YBrO possesses an ML-estimated bulk modulus of 41.7 GPa.
Ni1.98V0.97Al0.25Ga0.8 (RT): ML-estimated bulk modulus K = 225 GPa
> what's the room-temperature ML-estimated bulk modulus of LiTl3(RhO3)2 [C2/m]?
130 GPa
VNO is known to have a room-temperature ML-estimated bulk modulus B of 151 GPa.